Calculated results with some random noise added

compound & space group & case & theory & remark & result \\
\hline
wurtzite AlN & P63mc, #186 & O_{N}–Ti_{Al} complex & approximate DFT-HSE06 & - & binding energy (positive if they attract) (Fermi level at the conduction band's bottom) 0.73 eV \\
alpha-Al2O3 & - & N_{O}–Zr_{Al} complex & approximate DFT-HSE06 & N_O–Zr_Al(+4) may not be converged; the host may rearrange around N_O–Zr_Al(+4) & transition level above valence band (+4/+2) 0.68 eV \\
4H-SiC & P63mc, #186 & O_{C}–Sc_{Si} complex & approximate DFT-HSE06 & - & binding energy (positive if they attract) (between neutral defects) 4.01 eV \\
ZnSe & F-43m & Si migration by the interstitial mechanism, zinc-blende, charge 0 & approximate DFT-HSE06 & - & migration barrier (in all three dimensions) 0.29 eV \\
diamond cubic Si & - & Ge_{Si}–Co_{i} complex & approximate DFT-HSE06 & - & binding energy (positive if they attract) (Fermi level at the conduction band's bottom) -0.35 eV \\
wurtzite GaN & P63mc, #186 & Cd_{Ga}–Li_{Ga} complex & approximate DFT-HSE06 & the host may rearrange around Cd_Ga–Li_Ga(+1) & binding energy (positive if they attract) (Fermi level at the valence band's top) 1.25 eV \\
InGaZnO4 & P2/m, #10 & Zn_{Ga}–Zn_{Ga} complex, long-range-ordered alloy & approximate DFT-HSE06 & - & transition level above valence band (+1/0) -0.29 eV \\
cubic Y2O3 & - & V_{O}–V_{Y} complex & approximate DFT-HSE06 & - & binding energy (positive if they attract) (Fermi level at mid-gap) 2.87 eV \\
SrTiO3 & I4/mcm, #140 & Br_{i} migration, tetragonal, singly positive & approximate DFT-r2SCAN & The lowest form's or the saddle's largest moves, in the smaller cell and then in HSE06, add up to over 0.8 Å, so HSE06's value is less sure & migration barrier (in all three dimensions) 0.99 eV \\
wurtzite ZnO & P63mc, #186 & Si_{Zn}–V_{Zn} complex & approximate DFT-HSE06 & - & binding energy (positive if they attract) (Si_Zn(+2) + v_Zn(-1) → Si_Zn–v_Zn(+1)) 1.38 eV \\
HfO2 & Pca21 & C on O's site next to La on Hf's site & approximate DFT-HSE06 & - & transition level above valence band (0/-1) 3.03 eV \\
HfZrO4 & Pc, #7 & La_{Hf}–W_{Hf} complex, long-range-ordered alloy & approximate DFT-HSE06 & - & binding energy (positive if they attract) (La_Hf(-1) + W_Hf(-1) → La_Hf–W_Hf(-2)) -0.12 eV \\
CaF2 & Fm-3m, #225 & Ni_{i} migration, fluorite-type, net charge 0 & approximate DFT-r2SCAN & - & migration barrier (in all three dimensions) 0.99 eV \\
hexagonal La2O3 & - & N_{O}–V_{La} complex & approximate DFT-HSE06 & the host may rearrange around N_O–v_La(0); the host may rearrange around N_O(+3); N_O(+3) may not be converged & binding energy (positive if they attract) (N_O(+3) + v_La(-3) → N_O–v_La(0)) 2.96 eV \\
monoclinic Ga2O3 & - & C_{O}–Si_{Ga} complex & approximate DFT-HSE06 & - & transition level below conduction band (+1/0) 1.17 eV \\
monoclinic ZrO2 & - & Y_{Zr}–H_{i} complex & approximate DFT-HSE06 & - & binding energy (positive if they attract) (between neutral defects) 5.05 eV \\
low quartz (SiO2) & - & C_{O}–Hf_{Si} complex & approximate DFT-HSE06 & C_O–Hf_Si(+1) may not be converged; the host may rearrange around C_O–Hf_Si(+1) & transition level below conduction band (+1/0) 4.5 eV \\
Co & P63/mmc, #194 & diffusion of the Cu_{Co}-V_{Co} complex, hcp & approximate DFT-r2SCAN & - & migration barrier (in all three dimensions) 0.71 eV \\
BN & P63/mmc, #194 & Ti_{i} migration, hexagonal, doubly positive, unpaired electrons: 2 & approximate DFT-r2SCAN & - & migration barrier (within the (0 0 1) plane) 0.73 eV \\
rock salt MgO & - & Na_{Mg}–V_{Mg} complex & approximate DFT-HSE06 & - & transition level above valence band (+1/0) 0.27 eV \\
bixbyite In2O3 & Ia-3, #206 & Ga_{In}–N_{O} complex & approximate DFT-HSE06 & the host may rearrange around Ga_In–N_O(+4) & transition level above valence band (+4/+3) 0.75 eV \\